Machine-learning estimates for known or invented materials.

orthorhombic NaNpO₂(GeO₃) (No. 31)
functional: ML-r²SCAN and HSE06
electronic dielectric constant: 3.25

Zr5Ge3 on c-BN(110)
functional: ML-DFT-r2SCAN
interface energy: 3.13 J/m^2

MnNiGe (P4/nmm)
functional: ML-DFT-r2SCAN
ħω_p: 4.00 eV

GaAs₀.₀₆₂₅P₀.₃₁₂₅Sb₀.₆₂₅/In₀.₇₅Al₀.₂₅P (substrate: GaAs₀.₇₅P₀.₂₅(001))
functional: ML-HSE06 + SOC
remark: this method failed a lab check
Ec(In₀.₇₅Al₀.₂₅P) - Ec(GaAs₀.₀₆₂₅P₀.₃₁₂₅Sb₀.₆₂₅): -0.01 eV